ML estimates for known or invented materials (not first-principles results):

Fd-3m La2Sn2O7(100) on C2/m Ga2O3(100) | ML-r2SCAN+rVV10 (remark: this method failed a lab check) | work of separation 1.10 J/m²
Zr3Ni3Ga8 (No. 12), neutral gallium vacancy (V(Ga)), gallium-rich environment | ML-r²SCAN | defect formation energy 1.20 eV
Y3Si5/ZnO(10-10) Schottky contact | ML-r2SCAN with HSE06 band edges (remark: this method failed a lab check) | electron barrier -0.36 eV
La2(HAsO3)3·H2O (C2/c), (001) surface, from the bulk band edges | ML-HSE | ionization potential 7.67 eV